# Machine-learning estimates (not calculations)

[ML-DFT (r2SCAN)] SrB2Se4 [P21/c]: polaronic hole mass = 1.83 m₀
[ML-DFT (r2SCAN)] YCoRuB2 [I-4m2]: optical reflectivity R at 650 nm = 45.9 %